Surrogate-model predictions (not calculations).

stack of two SbOCl monolayers by ML-r²SCAN+rVV10 (remark: this method failed a lab check) => W_sep 0.332 J m-2
Li2O2 (C2/m), Cl at the O position by ML-r²SCAN with HSE06 band edges (remark: further charges may be stable) => (0/+1) charge transition level above the VBM 1.19 eV
In0.6875Ga0.3125As/In0.9375Al0.0625As on In0.75Al0.25As0.1875P0.8125(001) by ML-HSE06+SOC (remark: this method failed a lab check) => VBO (In0.6875Ga0.3125As relative to In0.9375Al0.0625As) -0.04 eV
Ca0.5Sr0.5SnO3/SrSn0.75Zr0.25O3, (001) orientation, at the in-plane lattice constant of SrZrO3 by an ML model of a dielectric-dependent hybrid+SOC (remark: this method failed a lab check) => CBO (SrZr0.25Sn0.75O3 relative to Sr0.5Ca0.5SnO3) 1.05 eV
La4Nd2Zr6O21 (P41) by ML-r2SCAN => optical dielectric constant calculated with r2SCAN 4.59
SrMgCu2 (R-3m) by ML-r2SCAN => bulk elastic modulus 42.1 GPa
I41/amd LuVO4(100) on C2/c Ta2O5(100) by ML-r²SCAN+rVV10 with HSE06 band edges => VBO (LuVO4 relative to Ta2O5) -0.19 eV
KNbO2F2 (P21/c), (001) surface, from the bulk band edges by ML-r2SCAN => valence band maximum below the vacuum level 7.02 eV
amorphous Zn65Ga19Nb16 by ML-r²SCAN with HSE06's shift (remark: a learned potential made the glass; this method failed a lab check) => estimated optical band gap (Tauc) 2.31 eV
amorphous SiO2–HfO2 dielectric stack incorporating a layer of Rb–Sc–O with cation fractions of 50% Rb and 50% Sc by ML-r2SCAN (remark: a learned potential made the glass; this method failed a lab check; the HfO2 is largely crystalline) => ΔV_th -1.138 V
R-3c AlF3(11-20) on I4/mmm ZnO2(001) by ML-r²SCAN+rVV10 with HSE06 band edges => VBO (AlF3 relative to ZnO2) -5.64 eV
I41/amd Sn(110) on C2/m Ni3Sn4(20-1) by ML-r²SCAN+rVV10 (remark: this method failed a lab check) => ideal work of separation 1.77 J m-2
MgPd4Zn2Sn (P4/mmm) by ML-r2SCAN => E_f -0.58 eV per atom
Ti4CeC2 (Cmcm) by ML-r2SCAN => plasma frequency ω_p 2.38 eV
I-42d CuGaSe2(110) on Fddd Sc2Se3(001) by ML-r²SCAN+rVV10 with HSE06 band edges => VBO (CuGaSe2 relative to Sc2Se3) 0.30 eV
Ba2Hf4Ni3P3 (P4/mcc) by ML-HSE06 => estimated band-gap energy 0.00 eV